# Learned estimates of DFT results for known or invented materials

Calculations on amorphous Fe74B22Si4 with ML-r2SCAN (remark: a learned potential made the glass) yield a density ρ of 7.17 g/cm^3.
Calculations on the B impurity in Al at T = 650 K with ML-r2SCAN yield a segregation free energy at grain boundaries (ΔF<sub>seg</sub>) of -0.80 eV.
Calculations on a-Co<sub>84</sub>Zr<sub>9</sub>Cr<sub>7</sub> with ML-r2SCAN (remark: a learned potential made the glass; the modulus is about 15% above a fully relaxed glass's) yield a Young modulus of 146 GPa.
Calculations on Mg5Ga2 on ZnO(10-10) with ML-r2SCAN with HSE06 band edges (remark: this method failed a lab check) yield a φ<sub>Bn</sub> of -0.22 eV.